ML estimates for known or invented materials (not calculations):

According to ML-DFT (r2SCAN), trigonal MoW6V2 in No. 164 has a C_abs/V of a small sphere in water (700–1350 nm) of 4.14 μm²/μm³.